Values estimated by a neural network for possibly hypothetical materials

NaTaO$_{3}$/BaTiO$_{3}$ heterojunction, strained to KNbO$_{3}$ (001) by an ML model of a dielectric-dependent hybrid with spin–orbit coupling (remark: this method failed a lab check) => electron barrier from the first layer into the second -0.49 eV
β-Al0.75In0.5Ga0.75O3/β-Al1.25Ga0.75O3 on β-Al1.25In0.5Ga0.25O3(010) by an ML model of a dielectric-dependent hybrid with spin–orbit coupling (remark: this method failed a lab check) => electron barrier from the first layer into the second 1.29 eV
PbHf0.25Ti0.75O3/AgTaO3 on Sr0.5Pb0.5TiO3(001) by an ML model of a dielectric-dependent hybrid with spin–orbit coupling (remark: this method failed a lab check) => electron barrier from the first layer into the second 0.40 eV
BiGaO$_{3}$/KTa$_{0.75}$Nb$_{0.25}$O$_{3}$ heterojunction, strained to KTaO$_{3}$ (001) by an ML model of a dielectric-dependent hybrid with spin–orbit coupling (remark: this method failed a lab check) => electron barrier from the first layer into the second -0.34 eV
KTa0.5Nb0.5O3/Ba0.5Sr0.5Hf0.75Ti0.25O3 on SrTiO3(001) by an ML model of a dielectric-dependent hybrid with spin–orbit coupling (remark: this method failed a lab check) => electron barrier from the first layer into the second 1.26 eV
NaNbO$_{3}$/KTaO$_{3}$ heterojunction, strained to KTaO$_{3}$ (001) by an ML model of a dielectric-dependent hybrid with spin–orbit coupling (remark: this method failed a lab check) => electron barrier from the first layer into the second 0.41 eV
β-Al0.25In0.25Ga1.5O3/β-Al1.25Ga0.75O3 on β-Ga2O3(001) by an ML model of a dielectric-dependent hybrid with spin–orbit coupling (remark: this method failed a lab check) => electron barrier from the first layer into the second 1.08 eV
β-Al0.75Ga1.25O3/β-Al0.5In0.25Ga1.25O3 on β-Al0.75Ga1.25O3(010) by an ML model of a dielectric-dependent hybrid with spin–orbit coupling (remark: this method failed a lab check) => electron barrier from the first layer into the second -0.62 eV
LaAl$_{0.75}$Lu$_{0.25}$O$_{3}$/BaTiO$_{3}$ heterojunction, strained to SrTiO$_{3}$ (001) by an ML model of a dielectric-dependent hybrid with spin–orbit coupling (remark: this method failed a lab check) => electron barrier from the first layer into the second -2.87 eV
KNbO$_{3}$/Sr$_{0.5}$Pb$_{0.5}$ZrO$_{3}$ heterojunction, strained to Sr$_{0.5}$Pb$_{0.5}$ZrO$_{3}$ (001) by an ML model of a dielectric-dependent hybrid with spin–orbit coupling (remark: this method failed a lab check) => electron barrier from the first layer into the second 2.14 eV
β-Sc$_{2}$O$_{3}$/β-Al$_{0.25}$Ga$_{1.75}$O$_{3}$ heterojunction, strained to β-Al$_{1.5}$Ga$_{0.5}$O$_{3}$ ($\bar{2}$01) by an ML model of a dielectric-dependent hybrid with spin–orbit coupling (remark: this method failed a lab check) => electron barrier from the first layer into the second -1.02 eV
β-Al$_{0.75}$In$_{0.25}$GaO$_{3}$/β-Al$_{0.75}$Ga$_{1.25}$O$_{3}$ heterojunction, strained to β-Al$_{1.5}$In$_{0.25}$Ga$_{0.25}$O$_{3}$ (010) by an ML model of a dielectric-dependent hybrid with spin–orbit coupling (remark: this method failed a lab check) => electron barrier from the first layer into the second 0.32 eV
LaAl0.75Sc0.25O3/AgTaO3 on KTa0.5Nb0.5O3(001) by an ML model of a dielectric-dependent hybrid with spin–orbit coupling (remark: this method failed a lab check) => electron barrier from the first layer into the second -2.10 eV
BiAlO$_{3}$/KTaO$_{3}$ heterojunction, strained to PbSnO$_{3}$ (001) by an ML model of a dielectric-dependent hybrid with spin–orbit coupling (remark: this method failed a lab check) => electron barrier from the first layer into the second 0.52 eV
K$_{0.5}$Na$_{0.5}$Ta$_{0.5}$Nb$_{0.5}$O$_{3}$/SrTi$_{0.75}$Ge$_{0.25}$O$_{3}$ heterojunction, strained to SrTiO$_{3}$ (001) by an ML model of a dielectric-dependent hybrid with spin–orbit coupling (remark: this method failed a lab check) => electron barrier from the first layer into the second 0.38 eV
SrSnO$_{3}$/YAl$_{0.5}$Sc$_{0.5}$O$_{3}$ heterojunction, strained to K$_{0.5}$Na$_{0.5}$TaO$_{3}$ (001) by an ML model of a dielectric-dependent hybrid with spin–orbit coupling (remark: this method failed a lab check) => electron barrier from the first layer into the second 2.82 eV